amorphous SiO2/HfO2 with an oxide layer of 50% Lu and 50% Tc | ML-r2SCAN meta-GGA (remark: a learned potential made the glass; this method failed a lab check; the HfO2 is largely crystalline) | threshold voltage shift ΔVth: -0.193 V